Machine-learning estimates, not calculations

Compound & Symmetry & System & Method & Remark & Result \\
\hline
4H-SiC & - & B_C-Ba_Si complex & ML-estimated HSE06 & shallow levels aren't counted & depth of the 0/-1 level below the CBM 1.87 eV \\
monoclinic HfO2 & P21/c & molybdenum replacing a hafnium atom beside molybdenum on the hafnium site & ML-estimated HSE06 & shallow levels aren't counted & distance of the +1/0 level below the conduction band 2.39 eV \\
α-quartz SiO2 & P3221 & interstitial K atom and the Si vacancy on neighbouring sites & surrogate HSE06 & shallow levels aren't counted & depth of the 0/-1 level below the CBM 4.75 eV \\
2H-WSe2 & P63/mmc & Hf on W's site next to Zr on W's site & estimated HSE06 & shallow levels aren't counted & distance of the 0/-1 level below the conduction band 1.26 eV \\
rhombohedral LaAlO3 & R-3c & Ga on La's site next to Si on O's site & surrogate HSE06 & shallow levels aren't counted & -2/-4 level below the conduction band minimum 0.21 eV \\
silicon & - & 1NN complex of an interstitial Si atom with the C_i defect & ML-HSE06 & shallow levels aren't counted & E_C − ε(+1/0) 0.57 eV \\
diamond & - & interstitial F next to interstitial Fe & ML-predicted HSE06 & shallow levels aren't counted & +1/0 thermodynamic level below the CBM 3.53 eV \\
alpha-Al2O3 & R-3c & silicon on the aluminum site next to a nickel atom at an interstitial site & ML-estimated HSE06 & shallow levels aren't counted & -1/-3 level below the conduction band minimum 0.48 eV \\
HfZrO4 & Pc & complex of substitutional Re on the Zr site and the Al_Zr substitutional defect at nearest-neighbour separation, an ordered alloy & ML-HSE06 & shallow levels aren't counted & energy of the +2/+1 transition below the conduction band bottom 2.88 eV \\
GaSb-I & - & Ag on Ga's site next to Si on Ga's site & ML-estimated HSE06 & shallow levels aren't counted & 0/-1 transition level relative to the CBM (downward) 0.64 eV \\
wurtzite AlN & - & Sb on Al's site next to a vacancy of Al & surrogate HSE06 & shallow levels aren't counted & charge transition level (-1/-3) below the conduction band minimum 0.62 eV \\
bixbyite In2O3 & - & P on O's site next to a vacancy of In & ML-estimated HSE06 & shallow levels aren't counted & transition level below conduction band (+2/+1) 0.29 eV \\
rock-salt MgO & - & complex of C occupying one O site and a single Ga atom replacing Mg at nearest-neighbour separation & ML-HSE06 & shallow levels aren't counted & transition level below conduction band (+3/+1) 4.74 eV \\
argutite (GeO2) & - & Ga replacing a Ge atom next to Ti on the Ge site & estimated HSE06 & shallow levels aren't counted & distance of the 0/-1 level below the conduction band 3.47 eV \\
β-Ga2O3 & - & In substituting for Ga paired with Li replacing a Ga atom & ML-HSE06 & shallow levels aren't counted & transition level below conduction band (+1/0) 3.13 eV \\
anatase TiO2 & I41/amd & single N atom replacing O and Mn on the Ti sublattice on neighbouring sites & ML-estimated HSE06 & shallow levels aren't counted & -1/-2 thermodynamic level below the CBM 1.18 eV \\
InGaZnO4 & P2/m & Zr_Zn substitutional defect with substitutional N on the O site as its nearest neighbour, an ordered alloy & surrogate HSE06 & shallow levels aren't counted & CBM-referenced depth of ε(+2/+1) 2.17 eV \\
sinoite (Si2N2O) & - & P substituting for Si next to Te at an O site & surrogate HSE06 & shallow levels aren't counted & CBM-referenced depth of ε(-1/-3) 0.44 eV \\
m-ZrO2 & - & W substituting for Zr with one Cu atom in an interstitial position as its nearest neighbour & ML-predicted HSE06 & shallow levels aren't counted & E_C − ε(+4/+3) 3.42 eV \\
fluorite CaF2 & - & Cl in place of one F atom paired with a vacancy on the Ca site & ML-predicted HSE06 & shallow levels aren't counted & ε(0/-1) measured down from the conduction band edge 6.54 eV \\
zinc-blende GaP & - & N atom at an interstitial site beside a F interstitial & estimated HSE06 & shallow levels aren't counted & charge transition level (-1/-2) below the conduction band minimum 0.71 eV \\
wurtzite GaN & - & nearest-neighbor pair of F at a N site and a C_N substitution & ML-predicted HSE06 & shallow levels aren't counted & ε(+1/-1) measured down from the conduction band edge 0.17 eV \\
zincite (ZnO) & - & nearest-neighbor pair of an O atom occupying a Zn site and a Be_Zn substitution & ML-predicted HSE06 & shallow levels aren't counted & depth of the 0/-1 level below the CBM 0.24 eV \\
β-Si3N4 & - & complex of a P_N substitution and a carbon atom at an interstitial site & ML-HSE06 & shallow levels aren't counted & +3/+2 transition level relative to the CBM (downward) 5.7 eV \\
cubic BAs & F-43m & interstitial F next to interstitial H & ML-estimated HSE06 & shallow levels aren't counted & ε(-1/-2) measured down from the conduction band edge 0.08 eV \\
bulk 2H-MoS2 & - & Ga on Mo's site next to W on Mo's site & ML-HSE06 & shallow levels aren't counted & distance of the -2/-3 level below the conduction band 0.3 eV \\